Q: What does ML-r2SCAN meta-GGA give for Zr3Pd2NiZn3 [P-62m]?
A: The intraband plasma frequency is 3.43 eV.

Task: estimate the ML-r2SCAN meta-GGA result for Ca3Cu2Ga7 [R-3m, rhombohedral].
Answer: intraband plasma frequency 5.54 eV

Task: estimate the ML-r2SCAN meta-GGA result for Ba7Ga8NiGe7Rh17 [Amm2, orthorhombic].
Answer: intraband plasma frequency 2.31 eV

Task: estimate the ML-r2SCAN meta-GGA result for MnPt5Bi [P4/mmm, tetragonal].
Answer: intraband plasma frequency 4.60 eV

Q: What does ML-r2SCAN+rVV10 give for Na3CuBi2Se6 [C2/m, monoclinic]?
A: The intraband plasma frequency is 1.49 eV.

Task: estimate the ML-r2SCAN meta-GGA result for Y3CuIn2Al3 [P-62m, hexagonal].
Answer: intraband plasma frequency 3.25 eV

Task: estimate the ML-r2SCAN, from the Fermi surface result for MgNb3O8 [Fm-3m, cubic].
Answer: ⟨ω_p⟩ 1.47 eV

Q: What does ML-r2SCAN meta-GGA give for Zr3Ta4V2Cr3 [I4/mmm, tetragonal]?
A: The intraband plasma frequency is 3.14 eV.

Task: estimate the ML-r2SCAN meta-GGA result for Zr3Ni5Ir [C2/c].
Answer: intraband plasma frequency 2.60 eV

Q: What does ML-r2SCAN meta-GGA give for Zr4ZnGaCu6Sn9 [P4/nmm, tetragonal]?
A: The intraband plasma frequency is 3.19 eV.

Q: What does ML-r2SCAN meta-GGA give for Sn5As4Se [C2/m, monoclinic]?
A: The intraband plasma frequency is 7.09 eV.

Task: estimate the ML-r2SCAN meta-GGA result for Co3SnSi [R-3m, rhombohedral].
Answer: intraband plasma frequency 3.26 eV

Task: estimate the ML-r2SCAN meta-GGA result for Ti6VAs2 [P-62m, hexagonal].
Answer: intraband plasma frequency 1.86 eV

Q: What does ML-r2SCAN meta-GGA give for CuTi32N28 [R32, rhombohedral]?
A: The intraband plasma frequency is 2.54 eV.

Q: What does ML-r2SCAN meta-GGA give for Sc4VSeS2 [P2/m, monoclinic]?
A: The intraband plasma frequency is 2.17 eV.

Task: estimate the ML-r2SCAN meta-GGA result for Ag2Cu4F9 [C2/c, monoclinic].
Answer: intraband plasma frequency 0.74 eV

Q: What does ML-r2SCAN meta-GGA give for ordered Ni3Sb0.5As0.5 [P-4, tetragonal]?
A: The intraband plasma frequency is 3.52 eV.

Q: What does ML-r2SCAN meta-GGA give for Tm2ZnN [Pma2]?
A: The intraband plasma frequency is 3.18 eV.

Q: What does ML-r2SCAN meta-GGA give for RhSnBi [P3, trigonal]?
A: The intraband plasma frequency is 3.30 eV.

Task: estimate the ML-r2SCAN meta-GGA result for YAu3Ag7 [R-3c, rhombohedral].
Answer: intraband plasma frequency 4.68 eV

Q: What does ML-r2SCAN meta-GGA give for Li2Ag2Al15 [R-3m]?
A: The intraband plasma frequency is 6.05 eV.

Q: What does ML-r2SCAN meta-GGA give for La6AgAl [I4/mmm, tetragonal]?
A: The intraband plasma frequency is 2.73 eV.

Task: estimate the ML-r2SCAN meta-GGA result for Sc3CuAgRu [P-4m2, tetragonal].
Answer: intraband plasma frequency 4.64 eV

Task: estimate the ML-r2SCAN+rVV10 result for SrCuSn2Se4 [Cmcm, orthorhombic].
Answer: intraband plasma frequency 2.26 eV